Compound; Space group; Case; Method; Remark; Result
monoclinic HfO2 (hafnium oxide); P2_1/c; substitutional Al on the Hf site; ML-r2SCAN with HSE06 band edges; further charges may be stable; (-1/0) CTL above the VBM 1.03 eV
Bi impurity in Ru at T = 500 K; -; -; ML-r²SCAN; -; ΔG_seg (bulk → GB) -1.06 eV
monoclinic ZnGe2MoO8; P2; (102) facet; ML-r2SCAN+rVV10; -; surface energy σ 1.12 J/m²
film of VB2 on Ge(111); -; -; ML-r²SCAN; -; interface energy E_int 1.72 J/m²
a-AlSiON (24.8 at.% Al, 15.2 at.% Si, 44.3 at.% O and 15.6 at.% N); -; -; ML-r2SCAN+rVV10; a learned potential made the glass; elastic modulus (E) 156 GPa
orthorhombic SrLaGa10; Pmmm; -; ML-r²SCAN; -; plasma frequency ω_p 5.50 eV
GaAs0.0625Sb0.9375/Al0.375Ga0.625Sb heterojunction, (001) orientation, at the in-plane lattice constant of GaAs; -; -; ML-HSE06+SOC; this method failed a lab check; conduction band offset (second layer relative to the first layer) -0.10 eV
tetragonal MnCu3As2; P4mm; (210) facet; ML-r²SCAN; -; surface energy σ 0.65 J/m²
hexagonal Hf(0001) on monoclinic La2Si2O7(001); -; -; ML-r2SCAN+rVV10; this method failed a lab check; interface separation energy 1.86 J/m²
cubic Zn7Al; Fm-3m; -; ML-r²SCAN; -; plasma frequency ω_p 9.91 eV
orthorhombic Na3MnO4; Pmn2_1; temp. 300 K; ML-r2SCAN+U; -; lattice thermal conductivity without isotope scattering 3.5 W/(m K)
orthorhombic Sn4GeSe5; Pnma; -; ML-r²SCAN; -; conduction-band effective mass 0.29 m0